Estimates from a network trained on simulations (not calculations)

Pt2AgZn3 (C2) by ML-r2SCAN => unscreened plasma frequency 5.94 eV
YCu2In5 (Pnma) by ML-r2SCAN => unscreened plasma frequency 3.93 eV
La3Co2Ge2 (R3) by ML-r2SCAN => unscreened plasma frequency 1.39 eV
Al5Zn5Ga6 (Amm2) by ML-r2SCAN => r2SCAN plasma frequency 7.94 eV
TaNb4Sb4 (I4/m) by ML-r2SCAN => unscreened plasma frequency 2.62 eV
SrIrFeSi2 (I-4m2) by ML-r2SCAN => unscreened plasma frequency 2.23 eV
Ca2AgSi2 (C2/m) by ML-r2SCAN, from the Fermi surface => mean plasma energy ħω_p 2.95 eV
Y8IrPd2 (C2/m) by ML-r2SCAN => unscreened plasma frequency 2.02 eV
Pt9ZnTa2 (P4/mmm) by ML-r2SCAN => unscreened plasma frequency 1.97 eV
Ag2Au (Immm) by ML-r2SCAN => unscreened plasma frequency 8.40 eV
LaTiNbGe2 (I-4m2) by ML-r2SCAN => unscreened plasma frequency 2.49 eV
LiNbNi6 (P4/mmm) by ML-r2SCAN => unscreened plasma frequency 2.97 eV
MgPdBi (P63/mmc) by ML-r2SCAN+rVV10 => unscreened plasma frequency 5.69 eV
Ce3Lu6Si2Rh10 (Cm) by ML-r2SCAN => unscreened plasma frequency 2.00 eV
SrScSb (P4/nmm) by ML-r2SCAN+rVV10 => unscreened plasma frequency 1.74 eV
TiMoNi6 (Pmm2) by ML-r2SCAN => unscreened plasma frequency 3.15 eV
Al8In4Ga3Cu10Au5 (P1) by ML-r2SCAN => unscreened plasma frequency 5.61 eV
HfMn4Ru4Pt3Au4 (P-3m1) by ML-r2SCAN => unscreened plasma frequency 3.06 eV
La2Y4Mg3Al3 (Fm-3m) by ML-r2SCAN => unscreened plasma frequency 2.01 eV
Ti2GeSi (P21/m) by ML-r2SCAN => unscreened plasma frequency 2.29 eV
AlCo2Pt9 (P4/mmm) by ML-r2SCAN => unscreened plasma frequency 4.44 eV
MnFe5SiP (P4/mmm) by ML-r2SCAN => unscreened plasma frequency 3.45 eV
Li6AlTa24Se49 (Cm) by ML-r2SCAN => unscreened plasma frequency 1.21 eV
MgGa9Co2Rh12 (P21/c) by ML-r2SCAN, from the Fermi surface => mean plasma energy ħω_p 3.34 eV
Mn3In10Bi4As2Au8 (C2/m) by ML-r2SCAN => unscreened plasma frequency 3.56 eV
TaAl3Ga2 (C2/m) by ML-r2SCAN => unscreened plasma frequency 3.65 eV
CrYTe4 (P2/m) by ML-r2SCAN+rVV10 => unscreened plasma frequency 2.89 eV
Ba3YSb2O9 (P3m1) by ML-r2SCAN => unscreened plasma frequency 1.78 eV
Sr2Ca3Lu2Ge8 (Cmcm) by ML-r2SCAN => unscreened plasma frequency 2.28 eV
CaIrGeSi2 (I4mm) by ML-r2SCAN => unscreened plasma frequency 4.33 eV
V2GeSiAs2 (P-4m2) by ML-r2SCAN => unscreened plasma frequency 1.76 eV
CaPt2ScGe (P4/nmm) by ML-r2SCAN => unscreened plasma frequency 3.42 eV